Machine-learning estimates, not calculations

* film of BaZrO3(100) on OsSb2(101): ML-estimated r²SCAN+rVV10 work of separation 1.2 J/m²
* film of Fe4N(110) on MoSi2(101): ML-estimated r²SCAN+rVV10 work of separation 3.8 J/m²
* Pt(001)/InTaO4(−111): ML-estimated r²SCAN+rVV10 (remark: this method failed a lab check: a work of adhesion's change between two substrates) work of separation 1.3 J/m²
* film of RbHgF3(100) on BaHI(001): ML-estimated r²SCAN+rVV10 work of separation 0.8 J/m²
* film of CsHgF3(110) on Ba2ZnAs2(010): ML-estimated r²SCAN+rVV10 work of separation 1.5 J/m²
* film of HgIn(11-20) on NbFeSb(100): ML-estimated r²SCAN+rVV10 (remark: this method failed a lab check: work of separation) work of separation 1.9 J/m²
* film of ScAl3(110) on Yb(111): ML-estimated r²SCAN+rVV10 work of separation 1.9 J/m²
* film of NbGa3(112) on MoP2(010): ML-estimated r²SCAN+rVV10 work of separation 1.9 J/m²